# Predictions of a model fitted to DFT for possibly hypothetical materials

Calculations on triclinic Ta2Nb6V (#2) with ML-r²SCAN yield a bulk modulus B0 of 170 GPa.